Machine-learning estimates, not calculations

Task: estimate the ML-estimated r²SCAN+rVV10 result for a cubic TiRu(111)/cubic ScB12(100) stack.
Answer: work of separation 4.75 J/m²

Task: estimate the ML-estimated r²SCAN+rVV10 result for a TiSi2(010) [Cmcm]/orthorhombic SrSi6N8(010) stack (remark: this method failed a lab check: work of separation).
Answer: work of separation 2.46 J/m²

Task: estimate the ML-estimated r²SCAN+rVV10 result for a tetragonal PbTiO3(100)/cubic Cs2TeCl6(110) stack.
Answer: work of separation 0.31 J/m²

Task: estimate the ML-estimated r²SCAN+rVV10 result for an orthorhombic ScSi(010)/cubic SrF2(111) stack (remark: this method failed a lab check: work of separation).
Answer: work of separation 0.82 J/m²

Task: estimate the ML-estimated r²SCAN+rVV10 result for a Sr(001) coating on lithiophosphate-type Li3PO4(110) (remark: this method failed a lab check: a work of adhesion's change between two substrates).
Answer: work of separation 0.51 J/m²

Task: estimate the ML-estimated r²SCAN+rVV10 result for an α-Co2Si(100)/tetragonal SrWO4(112) stack (remark: this method failed a lab check: work of separation).
Answer: work of separation 1.38 J/m²

Task: estimate the ML-estimated r²SCAN+rVV10 result for an orthorhombic ScAlO3(100)/monoclinic ZrS3(001) stack.
Answer: work of separation 0.4 J/m²

Q: What does ML-estimated r²SCAN+rVV10 give for Fm-3m Ir(111) on P-3m1 Nd2O2Se(01-11) (remark: this method failed a lab check: work of separation)?
A: The work of separation is 1.52 J/m².

Q: What does ML-estimated r²SCAN+rVV10 give for a tetragonal Nb3B2(100)/orthorhombic CuTe(001) stack?
A: The work of separation is 2.39 J/m².

Q: What does ML-estimated r²SCAN+rVV10 give for a Rh(001) coating on MnP-type PtSi(011) (remark: this method has passed no lab check, and failed one on pairs that react)?
A: The work of separation is 4.25 J/m².

Task: estimate the ML-estimated r²SCAN+rVV10 result for a body-centered cubic V(100)/cubic SrF2(111) stack (remark: this method failed a lab check: work of separation).
Answer: work of separation 0.71 J/m²

Task: estimate the ML-estimated r²SCAN+rVV10 result for I4/mmm Na2HgO2(001) on P63mc GaN(10-10).
Answer: work of separation 0.88 J/m²

Task: estimate the ML-estimated r²SCAN+rVV10 result for a B1 MgO(100)/tetragonal SnF4(001) stack.
Answer: work of separation 0.53 J/m²

Task: estimate the ML-estimated r²SCAN+rVV10 result for P4/mmm FePt(001) on P4/nmm BiOBr(001) (remark: this method failed a lab check: work of separation).
Answer: work of separation 0.78 J/m²

Q: What does ML-estimated r²SCAN+rVV10 give for a hexagonal MoC(10-10)/t-ZrO2(001) stack (remark: this method failed a lab check: work of separation)?
A: The work of separation is 1.27 J/m².

Q: What does ML-estimated r²SCAN+rVV10 give for an orthorhombic Zr2Se(010)/hexagonal Zr(10-10) stack?
A: The work of separation is 3.01 J/m².

Task: estimate the ML-estimated r²SCAN+rVV10 result for an orthorhombic BiInO3(110)/cubic GeTe(100) stack.
Answer: work of separation 0.64 J/m²

Task: estimate the ML-estimated r²SCAN+rVV10 result for a cubic TiRu(100)/cubic TiIr3(110) stack.
Answer: work of separation 5.9 J/m²

Task: estimate the ML-estimated r²SCAN+rVV10 result for a Pt(111) coating on α-MoB-type MoB(110) (remark: this method has passed no lab check, and failed one on pairs that react).
Answer: work of separation 4.34 J/m²

Task: estimate the ML-estimated r²SCAN+rVV10 result for Pm-3m AuZn(100) on Fd-3m C(111) (remark: this method failed a lab check: work of separation).
Answer: work of separation 2.82 J/m²

Q: What does ML-estimated r²SCAN+rVV10 give for a rhombohedral Al2O3(01-12)/antifluorite Na2Te(110) stack?
A: The work of separation is 0.5 J/m².

Task: estimate the ML-estimated r²SCAN+rVV10 result for an α-Al(110)/tetragonal VNi3(001) stack.
Answer: work of separation 4.01 J/m²

Q: What does ML-estimated r²SCAN+rVV10 give for a CuAu-I-type MnPt(101)/monoclinic In2Ge2O7(110) stack (remark: this method failed a lab check: work of separation)?
A: The work of separation is 1.59 J/m².

Task: estimate the ML-estimated r²SCAN+rVV10 result for a hexagonal Mg(0001)/fluorite-type PtIn2(110) stack.
Answer: work of separation 1.75 J/m²